Output of a DFT surrogate for materials that may not exist:

At the ML-r2SCAN level, Co3Be5 (space group Cmmm) shows a T_Debye of 794 K.

At the ML-r2SCAN+rVV10 level, the monoclinic tantalum niobium vanadium selenide TaNb2VSe8 (010) surface (space group #8) shows an isotropic surface stress f (tensile positive) of 0.17 N/m.

At the ML-r2SCAN+rVV10 level, MoAc6O12 (space group R-3) shows a total magnetic moment per atom of 0.000 μ_B/atom.

At the ML-r2SCAN level, orthorhombic B1 Ba1 La1 O5 Sr1 (space group #36) shows a max. thickness-shear k² of 2.5 %.

At the ML-r2SCAN level, trigonal Cd1 Ge2 S14 Y6 (space group #143) shows an average speed of sound of 3.04 km s⁻¹.

At the ML-r2SCAN+rVV10 level, monoclinic B14 Cl2 H12 N2 O2 Os1 (space group #15) shows an average volume per atom of 10.4 Å3/atom.

According to ML-r2SCAN, Na2MgI4 (space group Pbam) has a second-order elastic constant C12 of 14 GPa.

At the ML-r2SCAN+rVV10 level, cubic titanium aluminum selenide TiAlSe3 (space group #220) (at 300 K) shows a polycrystalline lattice thermal conductivity (100 nm grain size) of 3.54 W/m·K.